These calculated values have been blurred a little, so none is exact

At the approximate HSE06 level, C at a site normally held by O in the first coordination shell of Sn on the Ga sublattice in beta-Ga2O3 shows an association energy for C_O(-2) + Sn_Ga(+1) → C_O–Sn_Ga(-1) of 1.91 eV.
At the approximate HSE06 level, substitutional Ga on the Zr sublattice paired with a missing O atom in m-ZrO2 shows a binding energy for Ga_Zr(-1) + v_O(+2) → Ga_Zr–v_O(+1) of 1.15 eV.
At the approximate HSE06 level, the As_N-V_Ga complex in wurtzite GaN (remark: As_N–v_Ga can rearrange into a lower defect) shows a binding energy (positive if they attract) (As_N(0) + v_Ga(-2) → As_N–v_Ga(-2)) of 2.87 eV.
According to approximate HSE06, P on Si's site next to P on Si's site in β-Si3N4 has a pair binding energy at total charge +2 of -0.79 eV.
At the approximate HSE06 level, Zn on the Si site beside a Se_Si substitution in silicon shows a reaction energy gain for Se_Si(+1) + Zn_Si(-1) → Se_Si–Zn_Si(0) of 2.09 eV.
At the approximate HSE06 level, the V_Si defect paired with N occupying one C site at nearest-neighbour distance in 4H-SiC (remark: N_C–v_Si can rearrange into a lower defect; v_Si(-4) may not be converged; v_Si can rearrange into a lower defect) shows a binding energy associated with N_C(+1) + v_Si(-4) → N_C–v_Si(-3) of 3 eV.
At the approximate HSE06 level, a single La atom replacing Hf immediately neighbouring the V_O defect in monoclinic HfO2 shows a binding energy (positive if they attract) (between neutral defects) of 4.48 eV.
At the approximate HSE06 level, the nearest-neighbour pair of a single Ca atom replacing Al and Zr substituting for Al in wurtzite AlN shows a defect-pair binding energy for Ca_Al(-1) + Zr_Al(0) → Ca_Al–Zr_Al(-1) of 0.38 eV.